Machine-learning estimates, not calculations

4H-SiC [P63mc], Ti_C-Ge_Si complex | ML-predicted HSE06 hybrid DFT (remark: shallow levels aren't counted) | (2+/+) level relative to the valence band maximum: 0.48 eV
HfSiO4 [I41/amd], C_i-Na_Si complex | surrogate HSE06 hybrid DFT | E_b (> 0 is attractive) for E_F at the VBM: 0.86 eV
Si, vacancy-mediated arsenic diffusion on the silicon sublattice, +2 charge state | ML-r2SCAN meta-GGA | migration barrier: 1.44 eV
diamond-cubic Ge [Fd-3m], N on Ge's site next to Zn on Ge's site | surrogate HSE06 hybrid DFT | E_b (> 0 is attractive) for neutral defects: 1.72 eV
alpha-Al2O3 [R-3c], As on O's site next to Te on O's site | ML-predicted HSE06 hybrid DFT (remark: shallow levels aren't counted) | (2+/+) level relative to the valence band maximum: 2.25 eV
monoclinic HfO2, Li_i-V_O complex | surrogate HSE06 hybrid DFT | E_b (> 0 is attractive) for neutral defects: 1.35 eV
AlN, Cl_i-Sr_Al complex | ML-HSE06 hybrid DFT | E_b (> 0 is attractive) for Sr_Al• + Cl_i• -> (Sr_Al-Cl_i)••: 0.39 eV
ZnSe [F-43m], C migration by the interstitial mechanism, zinc-blende, charge 0 | ML-predicted HSE06 hybrid DFT | migration barrier: 1.17 eV
GaN, Al_Ga-Ag_Ga complex | ML-HSE06 hybrid DFT | E_b (> 0 is attractive) for Ag_Ga′ + Al_Ga× -> (Ag_Ga-Al_Ga)′: 0.08 eV
ZnGaInO4 [P2/m], Zn_Ga-Ag_In complex, long-range-ordered alloy | surrogate HSE06 hybrid DFT (remark: shallow levels aren't counted) | (2-/3-) level relative to the valence band maximum: 1.83 eV
2H-WS2, O_i-Li_i complex | ML-estimated HSE06 hybrid DFT | E_b (> 0 is attractive) for Li_i• + O_i× -> (Li_i-O_i)•: 0.34 eV
ordered zinc blende In0.5Ga0.5As [P-4m2], interstitial selenium diffusion, +1 charge state | estimated r2SCAN meta-GGA | migration barrier: 0.83 eV
bixbyite In2O3 [Ia-3], Ga_In-C_In complex | ML-predicted HSE06 hybrid DFT | E_b (> 0 is attractive) for C_In•• + Ga_In× -> (C_In-Ga_In)••: 0.54 eV
beta-Si3N4 [P63/m], Ge on Si's site next to Zr on Si's site | estimated HSE06 hybrid DFT | E_b (> 0 is attractive) for E_F at midgap: -0.05 eV
rutile TiO2 [P42/mnm], Be on Ti's site next to Ga on Ti's site | estimated HSE06 hybrid DFT (remark: shallow levels aren't counted) | (+/0) level relative to the valence band maximum: 0.44 eV
Sc2O3 [Ia-3], Fe migration by the vacancy mechanism, bixbyite, on Sc's site, paired with a vacancy of Sc, charge -1 | ML-estimated HSE06 hybrid DFT | migration barrier: 2.62 eV
GaSb, V_Ga-Nb_Ga complex | surrogate HSE06 hybrid DFT (remark: shallow levels aren't counted) | (0/-) level relative to the valence band maximum: 0.08 eV
tetragonal TiSrO3 [I4/mcm], interstitial fluorine diffusion, -1 charge state | surrogate HSE06 hybrid DFT | migration barrier: 0.85 eV
cubic BAs [F-43m], K_i-V_B complex | estimated HSE06 hybrid DFT (remark: shallow levels aren't counted) | (+/0) level relative to the valence band maximum: 0.07 eV
W, vacancy-mediated manganese diffusion on the tungsten sublattice | ML-estimated r2SCAN meta-GGA | migration barrier: 1.96 eV
β-Ga2O3 [C2/m], Sc on Ga's site next to interstitial O | surrogate HSE06 hybrid DFT (remark: shallow levels aren't counted) | (+/0) level relative to the valence band maximum: 1.38 eV
hexagonal La2O3, P_La-B_La complex | ML-predicted HSE06 hybrid DFT | E_b (> 0 is attractive) for B_La× + P_La′′ -> (B_La-P_La)′′: 0.92 eV
SiGe [F-43m], Cr migration by the interstitial mechanism, ordered zinc-blende, charge 0 | ML-predicted HSE06 hybrid DFT | migration barrier: 0.82 eV
h-BN [P63/mmc], As on N's site next to Cl on N's site | surrogate HSE06 hybrid DFT | E_b (> 0 is attractive) for neutral defects: 0.58 eV
bixbyite Y2O3, V_Y-As_O complex | surrogate HSE06 hybrid DFT | E_b (> 0 is attractive) for As_O•• + V_Y′′′ -> (As_O-V_Y)′: 4.08 eV
monoclinic ZrO2 [P21/c], In on Zr's site next to interstitial N | ML-HSE06 hybrid DFT | E_b (> 0 is attractive) for E_F at midgap: 0.42 eV
CdTe, Ti_Cd-Se_Te complex | ML-predicted HSE06 hybrid DFT | E_b (> 0 is attractive) for E_F at the CBM: 0.22 eV
GaAs, Nb_Ga-C_Ga complex | ML-estimated HSE06 hybrid DFT (remark: shallow levels aren't counted) | (2+/+) level's depth below the conduction band minimum: 0.93 eV
alpha-quartz SiO2 [P3221], vanadium interstitial complexed with germanium substituting for silicon | ML-estimated HSE06 hybrid DFT | E_b (> 0 is attractive) for neutral defects: 1.18 eV
ordered Hf0.5Zr0.5O2 [Pc], Cd_Hf-C_Hf complex, long-range-ordered alloy | ML-predicted HSE06 hybrid DFT (remark: shallow levels aren't counted) | (2-/4-) level relative to the valence band maximum: 4.62 eV
wurtzite ZnO [P63mc], Cl on O's site next to K on Zn's site | estimated HSE06 hybrid DFT (remark: shallow levels aren't counted) | (+/0) level relative to the valence band maximum: 0 eV
ZrSiO4 [I41/amd], Re_Si-In_Zr complex | surrogate HSE06 hybrid DFT (remark: shallow levels aren't counted) | (2+/+) level relative to the valence band maximum: 2.59 eV